# Properties predicted by machine learning for possibly hypothetical materials

ML-r2SCAN+rVV10 predicts that the Ir (110)/1L WS2 contact has a rigid work of separation of 1.76 J m⁻².
ML-DFT-r2SCAN predicts that the ordered W0.5Mo0.5S4 (-311) surface (space group P-1) (from the bulk band edges) has an ionisation energy of 5.32 eV.
ML-r2SCAN+rVV10 gives the trigonal NiTe2 (0001)/La2Te2S (0001) (R-3m) interface (remark: this method failed a lab check) a work of separation of 0.28 J m⁻².
ML-r2SCAN+rVV10 gives Rb2K3NaI6 (space group C2/m) a formation energy per atom of -1.65 eV/atom.
ML-DFT-r2SCAN predicts that v_V^{0} in V5P3 (space group I4/mcm) (μ_V at the V-rich limit) has a defect formation enthalpy ΔH_f of 1.49 eV.
ML-r2SCAN with HSE06's shift predicts that amorphous Hf72La19Cu9 oxynitride with 44% N (remark: a learned potential made the glass; this method failed a lab check) has an estimated optical gap E_opt from Tauc extrapolation of 3.23 eV.
ML-DFT-r2SCAN predicts that the Sc9Al12CoCu4Se7 (111) surface (space group P-1) has a work function of 3.72 eV.
ML-r2SCAN with HSE06 band edges predicts that WB2 on Ge(111) (remark: this method failed a lab check) has a Φ_Bn of 0.66 eV.
an ML model of a dielectric-dependent hybrid with spin–orbit coupling gives LaAlO3/PbZr0.5Ge0.5O3 on SrTiO3(001) (remark: this method failed a lab check) a valence band offset ΔE_v (positive if lower in PbZr0.5Ge0.5O3) of -0.85 eV.
ML-HSE06 with spin–orbit coupling gives the InxAl1−xAs (x = 0.5)/AlxGa1−xSb (x = 0.6875) interface (substrate: InP(110)) (remark: this method failed a lab check) a conduction band offset ΔE_c (positive if lower in In0.5Al0.5As) of 0.28 eV.
ML-r2SCAN+rVV10 predicts that bilayer Li2SbNi2 (remark: this method failed a lab check) has a work of separation of 0.407 J m⁻².
ML-DFT-PBEsol predicts that Dy2IrPt (space group Fm-3m) has an electrical resistivity at 300 K of 9.1 μΩ-cm.
ML-DFT-r2SCAN predicts that Co with Nb in solid solution (750 K) has a grain-boundary segregation free energy ΔG_seg of -0.54 eV.
ML-DFT-r2SCAN predicts that Na2AlIn2 (space group R-3m) has a shear modulus of 14.9 GPa.
ML-r2SCAN+U predicts that BaSrTiF6 (space group P4/nmm) has a CBM effective mass of 4.6 m₀.
ML-DFT-r2SCAN predicts that Na2CaGeTe4 (space group I-4) has a shear modulus of 3.99 GPa.